Predictions of a model fitted to DFT for known or invented materials (not first-principles results):

Formula, Space group, Functional, Average acoustic velocity [km/s]
Zr3NbC2N2, R-3m, ML-r2SCAN, 5.54
Ca2MnRhO5, Ima2, ML-r2SCAN+U, 3.92
tetragonal Sr₂Ga₂SnSb₂S, "P4/mmm, #123", ML-r2SCAN+rVV10, 2.29
Ac2RhS, C2, ML-r2SCAN+rVV10, 1.94